Provenance: each value below was estimated by a machine-learned model emulating the named method, and none was calculated or measured. Some random noise has been added.

The entry for one Ag atom in an interstitial position next to C on the F sublattice in CaF2 records the ML-estimated HSE06 binding energy (energy released when two neutral defects form a neutral pair) as 4.30 eV.
Question: For the Mn interstitial and substitutional F on the O site in adjacent positions in the TiO2 (I41/amd) lattice, what is the binding energy (energy released when two neutral defects form a neutral pair) in ML-estimated HSE06? Answer: about -0.30 eV.
Entry for cubic BN with interstitial Ta sitting right next to the Bi-on-N substitution: ML-estimated HSE06 neutral-pair binding energy (positive when the pair is more stable than its separate neutral parts) = 0.7 eV.
When As at a site normally held by O adjacent to Be occupying one Cu site in cuprite Cu2O (remark: all defects neutral) is treated with ML-estimated HSE06, the defect-defect binding energy is 0.90 eV.
The value we adopt for the ML-estimated HSE06 pairing energy (isolated neutral defects minus neutral pair, positive if bound) of a pair of adjacent defects in GeO2 (P3121) comprising a single Br atom replacing O and substitutional N on the O site is 3.9 eV.
Density functional theory with ML-estimated HSE06 puts the pairing energy (isolated neutral defects minus neutral pair, positive if bound) for substitutional H on the O site adjacent to As occupying one In site in bixbyite In2O3 at 1.4 eV.
The entry for the 1NN complex of a vacancy left by a missing In atom with Mg on the Ga sublattice in InGaAs2 (P-4m2) (remark: all defects neutral) records the ML-estimated HSE06 defect-defect binding energy as about 0.4 eV.
Using ML-estimated HSE06, we find that the pairwise binding energy for the first-neighbour pair formed by an interstitial Ru atom and Se substituting for As in zinc-blende BAs (remark: all defects neutral) is 0.83 eV.
Note that the ML-estimated HSE06 neutral complex binding energy for β-Si3N4 with an interstitial vanadium atom sitting right next to Y substituting for Si is 6.9 eV.
The ML-estimated HSE06 prediction for the binding energy (drop in energy from two distant neutral defects to one neutral pair) of the 1NN complex of interstitial Ti with the Pt interstitial in cuprite Cu2O is 1.72 eV.
We report the ML-estimated HSE06 pairing energy (isolated neutral defects minus neutral pair, positive if bound) for a single Au interstitial directly beside the Ta interstitial in cubic BN as 3.5 eV.
For Nb occupying one Hf site and an extra Zr atom between lattice sites on neighbouring sites in monoclinic HfO2, we find the ML-estimated HSE06 association energy (energy released on pairing, with all species neutral) to be 1.4 eV.
The value we adopt for the ML-estimated HSE06 neutral-pair binding energy (positive when the pair is more stable than its separate neutral parts) of the Fe interstitial adjacent to Nb substituting for Al in α-Al2O3 is 0.6 eV.
ML-estimated HSE06 | the 1NN complex of N on the O sublattice with an interstitial Sc atom in wurtzite BeO | binding energy (separated minus paired, all defects neutral) | 7.7 eV
The ML-estimated HSE06 complex binding energy (sum of the two neutral formation energies minus that of the neutral pair) for Ru at a site normally held by N next to a single Cd atom replacing Si in Si2N2O is 2.8 eV.
